Crystal	Method	Interface energy [J/m²]
ReSi contact to InAlAs$_2$(001)	ML-r²SCAN	1.6
TaIr3 on InAs(110)	ML-r²SCAN	1.4